Estimates from a network trained on simulations for known or invented materials (not calculations):

Ba2GeS10Sb4 (P42/mbc, no. 135), point defect O_Sb; ML-DFT-HSE06 (remark: further charges may be stable); (−/0) level relative to the valence band maximum 0.58 eV
C6H15BaO13P3 (P-1, no. 2), point defect Mg_C; ML-r2SCAN with HSE06 band edges (remark: further charges may be stable); (−/0) level relative to the valence band maximum 4.49 eV
gamma-Ba4O9Ta2 (P63/m, no. 176), point defect W_Ta; ML-DD-RSH-CAM (remark: further charges may be stable); (−/0) level relative to the valence band maximum 5.79 eV
MgSe (P63mc), N on Se's site; ML-DFT-HSE06 (remark: further charges may be stable); (−/0) level relative to the valence band maximum 0.83 eV
MgBeSn2P4 (I-4), Ge on P's site; ML-DFT-HSE06 (remark: further charges may be stable); (−/0) level relative to the valence band maximum 0.77 eV
Se (P3121, no. 152), point defect Va_Se; ML-DFT-HSE06 (remark: further charges may be stable); (−/0) level relative to the valence band maximum 0.76 eV
BeCd2Li14O10 (P-3, no. 147), point defect C_O; ML-DFT-HSE06 (remark: further charges may be stable); (−/0) level relative to the valence band maximum 3.34 eV
Al2O8RaTi2 (C2/c, no. 15), point defect Mg_Al; ML-r2SCAN with HSE06 band edges (remark: further charges may be stable); (−/0) level relative to the valence band maximum 1.65 eV
Au2O4Sr (I41/a, no. 88), point defect N_O; ML-DFT-HSE06 (remark: further charges may be stable); (−/0) level relative to the valence band maximum 2.55 eV
Cu3NbS4 (P-43m, no. 215), point defect W_Nb; ML-r2SCAN with HSE06 band edges (remark: further charges may be stable); (−/0) level relative to the valence band maximum 2.58 eV
Br3Cu3P4S3 (Pnma, no. 62), point defect H_i; ML-r2SCAN with HSE06 band edges (remark: further charges may be stable); (−/0) level relative to the valence band maximum 1.39 eV
BrCl7F8Sn8 (P1, no. 1), point defect Va_F; ML-r2SCAN with HSE06 band edges (remark: further charges may be stable); (−/0) level relative to the valence band maximum 2.71 eV
GeO6SrTe (P312, no. 149), point defect C_O; ML-r2SCAN with HSE06 band edges (remark: further charges may be stable); (−/0) level relative to the valence band maximum 4.10 eV
ordered GaAs0.5P0.5 (P-4m2, no. 115), point defect Mn_Ga; ML-r2SCAN with HSE06 band edges (remark: further charges may be stable); (−/0) level relative to the valence band maximum 0.35 eV
NNaZn (P4/nmm, no. 129), point defect Fe_Zn; ML-r2SCAN with HSE06 band edges (remark: further charges may be stable); (−/0) level relative to the valence band maximum 1.84 eV
chalcopyrite BeP2Sn, point defect In_Sn; ML-r2SCAN with HSE06 band edges (remark: further charges may be stable); (−/0) level relative to the valence band maximum 0.04 eV
Ru2Si3 (Pbcn), Ga on Si's site; ML-DFT-HSE06 (remark: further charges may be stable); (−/0) level relative to the valence band maximum 0.00 eV
Pt2S6Sn (C2/m, no. 12), point defect Al_Sn; ML-DD-RSH-CAM (remark: further charges may be stable); (−/0) level relative to the valence band maximum 0.27 eV
N2OSn2Zr (Pccn, no. 56), point defect N_Sn; ML-DFT-HSE06 (remark: further charges may be stable); (−/0) level relative to the valence band maximum 0.34 eV
P2Sr (P43212, no. 96), point defect Va_Sr; ML-DFT-HSE06 (remark: further charges may be stable); (−/0) level relative to the valence band maximum 0.35 eV
SiC (F-43m), Pt on Si's site; ML-DFT-HSE06 (remark: further charges may be stable); (−/0) level relative to the valence band maximum 1.92 eV
SrAl2O(BO3)2 (Cmm2), O vacancy; ML-r2SCAN with HSE06 band edges (remark: further charges may be stable); (−/0) level relative to the valence band maximum 6.44 eV
MgO4Sc2 (Pbam, no. 55), point defect Va_O; ML-DD-RSH-CAM (remark: further charges may be stable); (−/0) level relative to the valence band maximum 6.17 eV
benitoite-type BaO9Si3Zr, point defect C_O; ML-r2SCAN with HSE06 band edges (remark: further charges may be stable); (−/0) level relative to the valence band maximum 3.39 eV